Estimates, from a fitted model

# ML-estimated shear modulus [GPa]; ML-estimated enthalpy of formation from the elements [eV per atom]; ML-estimated Debye temperature [kelvins]; ML-estimated Young's modulus [gigapascals]
DyCo2B2 is 101 -0.56 490 250
tetragonal Mo2ZnB2 (P4/mbm, tetragonal) is 151 -0.39 590 370
EuAgO is 33.9 -1.85 250 90
Rb0.2Cs1.8O is 6.3 -1.23 110 17
Zr0.98Sc0.02Na0.935 is 11.1 0.10 200 27
NbMo2 is 74 -0.04 370 200
Sc3BiO6 is 70 -3.18 480 180
Cl2CoNa12Se2O14 is 21.2 -1.67 370 53